Approximate values from a learned model for possibly hypothetical materials.

[ML-DFT-r2SCAN] rhombohedral Co₈FeZnY₅ [R3m, rhombohedral]: plasma frequency = 2.33 eV
[ML-DFT-r2SCAN] orthorhombic AlTi₃GeSi₄ [Cmcm, orthorhombic]: plasma frequency = 3.17 eV
[ML-DFT-r2SCAN] HfTc2Ga4 [I4/mmm]: plasma frequency = 3.43 eV
[ML-DFT-r2SCAN] orthorhombic Y₂BIrGe₂ [Pmc2₁, orthorhombic]: plasma frequency = 2.71 eV
[ML-DFT-r2SCAN] hexagonal Rh₂Pt₄Co₅Mg₃Sr₃ [P6̄2m, hexagonal]: plasma frequency = 2.86 eV
[ML-DFT-r2SCAN] ScPd4Zn3 [R-3m]: plasma frequency = 5.40 eV
[ML-DFT-r2SCAN] trigonal TaAl₂Sr₃O₉ [P3̄m1, trigonal]: plasma frequency = 1.50 eV
[ML-r2SCAN+rVV10] Ce2CaSnN [Pnma]: plasma frequency = 1.53 eV
[ML-DFT-r2SCAN] Sr2La3CuSn4 [I-4m2]: plasma frequency = 1.26 eV
[ML-DFT-r2SCAN] tetragonal Al₃Y₂Ba [P4/mmm, tetragonal]: plasma frequency = 3.44 eV
[ML-DFT-r2SCAN] rhombohedral IrSc₃Th₂ [R3̄m, rhombohedral]: plasma frequency = 2.92 eV
[ML-DFT-r2SCAN] YMn3O2 [P63/mmc]: plasma frequency = 2.43 eV